The numbers that follow are not calculations or measurements: all are machine-learned estimates of what the specified method would give. Some random noise has been added.

The surrogate r2SCAN prediction for the dopant segregation energy of the NiGa/SiGe(001) heterointerface hosting substitutional Se (remark: an idealized interface) is -1.7 eV.
This section concerns the Au-on-Ga substitution paired with Sr on the Ga sublattice at nearest-neighbour distance in In0.5Ga0.5As, with In and Ga in alternate (001) planes (the real alloy is mostly random) (remark: all defects neutral), whose defect-defect binding energy in surrogate HSE06 is 0.6 eV.
Within the surrogate HSE06 approximation, the defect-pair binding energy for an extra vanadium atom on the monolayer and substitutional Sb on the Se site on neighbouring sites in monolayer WSe2 (remark: all defects neutral) takes the value about 1.8 eV.
The surrogate HSE06 number for the interstitial binding energy (relative to the existing neutral cluster and a distant neutral interstitial, positive if bound) of the defect in Si made by adding an extra Ag atom between lattice sites to a vacancy with one S on neighbouring lattice sites is 4.55 eV.
The surrogate HSE06 value of the neutral-pair binding energy (positive when the pair is more stable than its separate neutral parts) for a complex of Re on a host lattice site and the Re-on-Ge substitution at nearest-neighbour separation in germanium is about 1.86 eV.
The surrogate HSE06 prediction for the neutral binding energy (referenced to the two isolated neutral defects, positive if pairing is favoured) of one Li atom in an interstitial position and one Cr atom in an interstitial position side by side in rutile GeO2 is about 0.56 eV.
[surrogate r2SCAN] The best-site segregation energy for the Mo3Si/Si(111) heterointerface hosting substitutional Ga on the Si site (remark: an idealized interface) is -1.0 eV.
The short answer is that the surrogate r2SCAN relaxed work of separation (impurity left on the energetically preferred surface) for Ag(001)/Ru-ended RuSi(111) (caesium chloride structure) with 10.2 Mg atoms per square nanometre between film and substrate (remark: not checked against measurements) is 2.2 J/m2.
The surrogate r2SCAN functional places the interfacial work of separation for the interface between Y(0001) and polar orthorhombic hafnia-type HfO2(210) containing a sheet density of 7.0e14 Cr atoms per cm² (remark: not checked against measurements) at about 2.0 J/m2.
For AlAs with a single P atom replacing As sitting right next to Si substituting for As (remark: all defects neutral), surrogate HSE06 gives the pair binding energy as 0.1 eV.
For interstitial Hf adjacent to Br occupying one O site in LaAlO3 (R-3c), surrogate HSE06 gives the neutral-state binding energy as 0.0 eV.
Entry for an extra Au atom between lattice sites at the interface between V3Si and Ge(001) (remark: an idealized interface): surrogate r2SCAN best-site segregation energy = about -2.5 eV.
The value we adopt for the surrogate HSE06 neutral-pair binding energy (positive when the pair is more stable than its separate neutral parts) of the nearest-neighbour configuration of one As atom in place of a host Si atom and an interstitial Ru atom in silicon is 0.62 eV.
This section concerns one C atom in an interstitial position and one Re atom in place of a host Ga atom in adjacent positions in the zinc-blende GaSb lattice, whose neutral-pair binding energy in surrogate HSE06 is 3.35 eV.
Surrogate HSE06 pair dissociation energy (energy needed to split the neutral pair into isolated neutral defects) for monolayer MoSe2 in which an empty Mo lattice site has captured an added Hf atom on top of the layer: about 6.5 eV.
We consider the Ge_Si substitutional defect placed at the Rh2Ge-on-Si(001) interface (remark: an idealized interface), for which the surrogate r2SCAN segregation energy (dopant energy at the best interface site minus that inside the semiconductor) is 0.5 eV.
Within surrogate r2SCAN+rVV10, the relaxed separation work for TaN(001) (rock salt structure) covered first with 3.1 atoms of C per square nanometre and then with Sn(100) (remark: this method has passed no lab check, and failed one on pairs that react) comes to about 1.46 J/m2.
